Compound & Space group & Theory & Cohesive energy [eV/atom] \\
\hline
CaPbGeBr6 & P-31c & ML-r²SCAN+rVV10 & 3.31 \\
AgS$_{4}$SnY & P$\bar{1}$, No. 2 & ML-DFT-r2SCAN & 4.22 \\
Ba$_{2}$Ni$_{2}$Rh & R$\bar{3}$m, No. 166 & ML-r²SCAN+rVV10 & 4.15 \\
O$_{6}$Rh$_{3}$Y & C2/c, No. 15 & ML-DFT-r2SCAN & 5.41 \\